Estimated by a model fitted to DFT

germanium, Ag replacing a Ge atom next to the Ge vacancy / ML-predicted HSE06 (remark: shallow levels aren't counted) / ε(-2/-3) above the valence band maximum: 0.66 eV
wurtzite GaN, Fe atom occupying a Ga site next to Si at a N site / surrogate HSE06 / complex binding energy with E_F at the valence band's top: 1.63 eV